Estimated by a model fitted to DFT

Task: estimate the surrogate r²SCAN result for diffusion of oxygen-site chlorine via oxygen vacancies in La<sub>2</sub>O<sub>3</sub> (lanthanum(III) oxide) (space group P-3m1, trigonal) (hexagonal, +3 charge state).
Answer: migration barrier 1.39 eV

Task: estimate the ML-estimated HSE result for a nitrogen-site vacancy adjacent to cobalt in an interstitial position in hexagonal boron nitride (remark: shallow levels aren't counted).
Answer: trap level E<sub>t</sub> − E<sub>v</sub> (−2/−1) 5.49 eV

Task: estimate the ML-HSE result for a manganese atom occupying a gallium lattice site adjacent to oxygen in an interstitial position in GaN (gallium(III) nitride).
Answer: complex binding energy (energy cost of separating the pair) for n-type limit, E<sub>F</sub> = E<sub>c</sub> -0.37 eV

Task: estimate the estimated HSE result for In on Hf's site next to interstitial C in monoclinic HfO2 (space group P21/c).
Answer: complex binding energy (energy cost of separating the pair) for In<sub>Hf</sub>′ + C<sub>i</sub><sup>••••</sup> → (In<sub>Hf</sub>-C<sub>i</sub>)<sup>•••</sup> 1.46 eV

Task: estimate the estimated HSE result for a magnesium atom occupying a zinc lattice site adjacent to fluorine in an interstitial position in ZnO (zinc(II) oxide).
Answer: complex binding energy (energy cost of separating the pair) for Mg<sub>Zn</sub><sup>×</sup> + F<sub>i</sub>′ → (Mg<sub>Zn</sub>-F<sub>i</sub>)′ 0.3 eV

Q: What does estimated HSE give for a magnesium atom occupying an aluminum lattice site adjacent to a scandium atom occupying an aluminum lattice site in α-aluminium oxide (space group R-3c, rhombohedral)?
A: The complex binding energy (energy cost of separating the pair) for Mg<sub>Al</sub><sup>•</sup> + Sc<sub>Al</sub><sup>×</sup> → (Mg<sub>Al</sub>-Sc<sub>Al</sub>)<sup>•</sup> is 0.3 eV.

Task: estimate the ML-estimated HSE result for potassium in an interstitial position adjacent to nickel in an interstitial position in diamond (carbon).
Answer: complex binding energy (energy cost of separating the pair) for E<sub>F</sub> = E<sub>v</sub> + E<sub>g</sub>/2 0.38 eV

Q: What does ML-HSE give for a molybdenum atom occupying a gallium lattice site adjacent to a nitrogen atom occupying an arsenic lattice site in GaAs (gallium(III) arsenide)?
A: The complex binding energy (energy cost of separating the pair) for Mo<sub>Ga</sub><sup>×</sup> + N<sub>As</sub><sup>×</sup> → (Mo<sub>Ga</sub>-N<sub>As</sub>)<sup>×</sup> is 0.45 eV.

Task: estimate the ML-estimated r²SCAN result for interstitial zirconium diffusion in LaAlO<sub>3</sub> (lanthanum aluminum oxide) (space group R-3c, rhombohedral) (rhombohedral, +4 charge state).
Answer: migration barrier 2.31 eV

Task: estimate the estimated HSE result for a beryllium atom occupying a tungsten lattice site adjacent to cobalt in an interstitial position in 2H-tungsten(IV) selenide.
Answer: complex binding energy (energy cost of separating the pair) for neutral pair from neutral constituents 1.98 eV

Task: estimate the estimated HSE result for gallium on a lattice site adjacent to palladium on a lattice site in Si (elemental silicon).
Answer: complex binding energy (energy cost of separating the pair) for Ga<sub>Si</sub>′ + Pd<sub>Si</sub><sup>•</sup> → (Ga<sub>Si</sub>-Pd<sub>Si</sub>)<sup>×</sup> 0.8 eV

Task: estimate the surrogate HSE result for a molybdenum atom occupying a hafnium lattice site adjacent to a tantalum atom occupying a hafnium lattice site in HfSiO<sub>4</sub> (hafnium orthosilicate) (space group I4<sub>1</sub>/amd, tetragonal) (remark: shallow levels aren't counted).
Answer: trap level E<sub>t</sub> − E<sub>v</sub> (−3/−2) 6.56 eV

Task: estimate the ML-estimated HSE result for a hafnium atom occupying an indium lattice site adjacent to a tin atom occupying an indium lattice site in cubic indium sesquioxide.
Answer: complex binding energy (energy cost of separating the pair) for Hf<sub>In</sub><sup>•</sup> + Sn<sub>In</sub><sup>•</sup> → (Hf<sub>In</sub>-Sn<sub>In</sub>)<sup>••</sup> -0.34 eV

Q: What does estimated HSE give for As on C's site next to Si on C's site in 4H-SiC (space group P63mc)?
A: The complex binding energy (energy cost of separating the pair) for p-type limit, E<sub>F</sub> = E<sub>v</sub> is -0.19 eV.

Task: estimate the surrogate HSE result for an indium atom occupying a zirconium lattice site adjacent to a phosphorus atom occupying an oxygen lattice site in HfZrO<sub>4</sub> (hafnium zirconate) (space group Pc, monoclinic) (an ordered alloy).
Answer: complex binding energy (energy cost of separating the pair) for neutral pair from neutral constituents 2.73 eV

Q: What does ML-predicted HSE give for Br on O's site next to Se on O's site in alpha-quartz SiO2 (space group P3221) (remark: shallow levels aren't counted)?
A: The trap level E<sub>t</sub> − E<sub>v</sub> (−1/+1) is 5.51 eV.